{"formula": "RbMnPO4", "sg": "P21", "xc": "ML-r2SCAN+U", "average electron effective mass [m₀]": 0.5}
{"formula": "Si₀.₆₈La₀.₂₇Ti₀.₀₅O₁.₈₆ glass", "xc": "ML-HSE06", "remark": "a learned potential made the glass", "estimated energy gap including band tails [eV]": 5.3}
{"formula": "PtAuAsS₂", "sg": "Cmc2₁, No. 36", "xc": "ML-B3LYP", "static k value": 17}
{"formula": "Au₇PbCr₈Hf₈S₃₂", "sg": "Fmm2, No. 42", "case": "(110)-oriented surface", "xc": "ML-r2SCAN", "work function φ [eV]": 5.1}
{"formula": "amorphous Ge54Ag11Te35", "xc": "ML-r2SCAN", "remark": "a learned potential made the glass", "zero-frequency dielectric constant": 31}
{"formula": "Tl (101̄0)/CuInSe₂ (110) interface", "xc": "ML-r2SCAN+rVV10 with HSE06 band edges", "remark": "this method failed a lab check", "ΦBn [eV]": 0.0}
{"formula": "crystalline TaAuC₂/HfO₂ gate stack", "xc": "ML-r2SCAN", "remark": "a learned potential made the glass", "unrelaxed work of separation [J m⁻²]": 1.5}
{"formula": "amorphous Sr47Si46Mg7 oxide", "xc": "ML-r2SCAN", "remark": "a learned potential made the glass", "zero-frequency dielectric constant": 9}